Neural-network predictions (not first-principles results)

the orthorhombic SrZnO2(100)/orthorhombic BaCO3(001) heterojunction, lattice match 2 was studied in ML-r2SCAN+rVV10 with HSE06 band edges, where its electron barrier from BaCO3 into SrZnO2 equals -0.84 eV.